Estimated by a model fitted to DFT

wurtzite GaN (No. 186), V_N-Mg_Ga associate; ML-estimated HSE06 hybrid DFT; association energy for EF at the VBM (positive means attraction): 1.5 eV